Surrogate-model predictions

surrogate HSE06 gives a Co_i interstitial beside a Sc atom occupying a Si site in 4H-SiC a fixed-charge binding energy for Sc_Si(-1) + Co_i(+2) → Sc_Si–Co_i(+1) of 1.59 eV.